Learned estimates of DFT results for materials that may not exist (not calculations):

[ML-r2SCAN+rVV10 with HSE06 band edges] cubic indium phosphide (110) on chalcopyrite copper indium telluride (001): valence band discontinuity ΔEv (positive if higher in InP) = -0.72 eV
[ML-r2SCAN+rVV10 with HSE06 band edges] rhombohedral Ba2NF (10-14) on tetragonal SmSF (001) (remark: 4f levels left out): valence band discontinuity ΔEv (positive if higher in Ba2NF) = 1.76 eV